At the ML-r²SCAN level, BaPdPt [#131] shows an interband ε2 (3 eV) of 12.